Ba2Ca5La3O2 (I4/mmm) / ML-r2SCAN+rVV10 / estimated band gap 0.00 eV
Ge23MoN32 (R-3m) / ML-r2SCAN / incompressibility 250 GPa
Mg2Fe6HgTe12 (I-42m) / ML-r2SCAN / estimated band gap 0.49 eV
germanium magnesium aluminum tantalum oxide glass (Ge0.41Mg0.22Al0.22Ta0.15O1.745) / an ML model of a learned potential / mass per unit volume 4.16 g/cm³